Within ML-r2SCAN meta-GGA, H-terminated diamond(100) contacted by LaSi$_2$ is found to have an interface energy of 0.99 J/m².
Within ML-r2SCAN meta-GGA, Cd$_2$SeTe(001) contacted by ScRh is found to have an interface energy of 0.10 J/m².
GaAs(100) contacted by NbN was studied in ML-r2SCAN meta-GGA, where its interface energy equals 0.59 J/m².
β-Ga$_2$O$_3$(001) contacted by LuSi was studied in ML-r2SCAN meta-GGA, where its interface energy equals -3.67 J/m².
Within ML-r2SCAN meta-GGA, AlN(10$\bar{1}$0) contacted by Ba is found to have an interface energy of 1.61 J/m².
GaSb(110) contacted by NbPt$_2$ was studied in ML-r2SCAN meta-GGA, where its interface energy equals 0.61 J/m².
Within ML-r2SCAN meta-GGA, Si(110) contacted by Hf$_2$Pd is found to have an interface energy of 0.26 J/m².
SiGe(110) contacted by YRh$_5$ was studied in ML-r2SCAN meta-GGA, where its interface energy equals -2.52 J/m².
Within ML-r2SCAN meta-GGA, GaN(0001) contacted by NbS is found to have an interface energy of 0.95 J/m².
InAlP$_2$(110) contacted by YTe was studied in ML-r2SCAN meta-GGA, where its interface energy equals -0.14 J/m².
Within ML-r2SCAN meta-GGA, ZrVSi on AlN(0001) is found to have an interface energy of 2.04 J/m².
YB12 on 6H-SiC(0001) was studied in ML-r2SCAN meta-GGA, where its interface energy equals 1.53 J/m².
Within ML-r2SCAN meta-GGA, CdZnTe$_2$(110) contacted by YAs is found to have an interface energy of 0.18 J/m².
GaSb(100) contacted by Zr$_3$Au was studied in ML-r2SCAN meta-GGA, where its interface energy equals -0.11 J/m².
Within ML-r2SCAN meta-GGA, α-Ga$_2$O$_3$(11$\bar{2}$0) contacted by Ru is found to have an interface energy of 2.95 J/m².
Si(100) contacted by InBi, with segregated N was studied in ML-r2SCAN meta-GGA, where its interface energy equals 0.50 J/m².
MoIr on InAs(001) was studied in ML-r2SCAN meta-GGA, where its interface energy equals 1.26 J/m².
SiGe(110) contacted by V was studied in ML-r2SCAN meta-GGA, where its interface energy equals 0.22 J/m².
Within ML-r2SCAN meta-GGA, Au3Cu on β-Ga2O3(-201) is found to have an interface energy of 1.40 J/m².
InP(110) contacted by Pt$_2$Sn$_3$ was studied in ML-r2SCAN meta-GGA, where its interface energy equals 0.71 J/m².
Within ML-r2SCAN meta-GGA, diamond(110) contacted by TiB is found to have an interface energy of 3.55 J/m².
Within ML-r2SCAN meta-GGA, GaSb(110) contacted by ZrGe is found to have an interface energy of 0.79 J/m².
Within ML-r2SCAN meta-GGA, AlN(0001) contacted by NiSb$_2$ is found to have an interface energy of 2.13 J/m².
Within ML-r2SCAN meta-GGA, GaN(000$\bar{1}$) contacted by Rh$_3$Se$_8$ is found to have an interface energy of 1.59 J/m².
AlP(001) contacted by YTe was studied in ML-r2SCAN meta-GGA, where its interface energy equals 0.18 J/m².
Si(111) contacted by RhGe was studied in ML-r2SCAN meta-GGA, where its interface energy equals 0.10 J/m².
Within ML-r2SCAN meta-GGA, TiSi on diamond(111) is found to have an interface energy of 2.93 J/m².
Within ML-r2SCAN meta-GGA, InAs(100) contacted by ZrMo$_2$ is found to have an interface energy of 0.05 J/m².
CdZnTe$_2$(001) contacted by CuSe$_2$ was studied in ML-r2SCAN meta-GGA, where its interface energy equals 0.19 J/m².
Within ML-r2SCAN meta-GGA, GaSb(110) contacted by YGa$_2$ is found to have an interface energy of 0.53 J/m².
Ti2Pd on AlP(001) was studied in ML-r2SCAN meta-GGA, where its interface energy equals 0.29 J/m².
F-terminated diamond(111) contacted by ZrCo was studied in ML-r2SCAN meta-GGA, where its interface energy equals -4.35 J/m².